orthorhombic VF5 (Pbcm, orthorhombic)
functional: ML-HSE
ε_∞: 2.41

rhombohedral RbBrF6 (R-3, rhombohedral)
functional: ML-HSE
ε_∞: 2.39

Rb7Cu5O2 (Immm)
functional: ML-r²SCAN
ε_∞: 4.13

rhombohedral AgAlO2 (R-3m, rhombohedral)
functional: ML-HSE06, on the structure from r2SCANh
ion-clamped dielectric constant from the HSE06 hybrid functional: 4.90

orthorhombic YBr3 (Pnma, orthorhombic)
functional: ML-r²SCAN
ε_∞: 3.71

tetragonal Ag2MgSnSe4 (I-42m, tetragonal)
functional: ML-r²SCAN
r2SCAN-calculated ε_inf: 7.65

orthorhombic BaP4S2 (Pnma, orthorhombic)
functional: ML-r2SCAN and r2SCAN+rVV10
ε_∞: 6.61

triclinic MnCoO3 (P1, triclinic)
functional: ML-HSE
ε_∞: 6.85

triclinic Sn3Zr2F14 (P-1, triclinic)
functional: ML-HSE
ε_∞: 2.81

cubic Cs2LiYF6 (Fm-3m, cubic)
functional: ML-r²SCAN
r2SCAN-calculated ε_inf: 2.30

monoclinic Mg2Cr3AlO8 (C2/m, monoclinic)
functional: ML-r²SCAN
ε_∞: 4.02

rhombohedral MgGe(WO4)3 (R3c, rhombohedral)
functional: ML-HSE
ε_∞: 3.43

ZrCuW2O8 (P2/c)
functional: ML-r²SCAN
r2SCAN-calculated ε_inf: 6.89

monoclinic BiAl2GaS6 (P2_1/m, monoclinic)
functional: ML-HSE
ε_∞: 6.00

orthorhombic CaCeN2 (Immm, orthorhombic)
functional: ML-HSE
ε_∞: 7.50

triclinic Mg2Ti2KrF14 (P-1, triclinic)
functional: ML-r2SCAN and HSE06
ε_∞: 2.12

monoclinic BaNa4Cd2Sn5S14 (C2, monoclinic)
functional: ML-r2SCANh
ε_∞: 4.83

orthorhombic FrMnGaF6 (Imma, orthorhombic)
functional: ML-HSE
ε_∞: 2.21

cubic K3Ce5Ti5O19 (Fd-3m, cubic)
functional: ML-HSE
ε_∞: 4.74

monoclinic Ba2(SO4)2·H2O (P2_1, monoclinic)
functional: ML-HSE
ε_∞: 2.49

monoclinic Lu2MnO3(CN2) (P2_1, monoclinic)
functional: ML-r²SCAN
r2SCAN-calculated ε_inf: 4.37

rhombohedral Ba6NiHf5O18 (R-3m, rhombohedral)
functional: ML-HSE
ε_∞: 4.61

rhombohedral Y4CaV3O12 (R3m, rhombohedral)
functional: ML-r2SCAN+U and HSE06
ε_∞: 4.80

orthorhombic Sr3HgO4 (Pmn2_1, orthorhombic)
functional: ML-r²SCAN
ε_∞: 3.92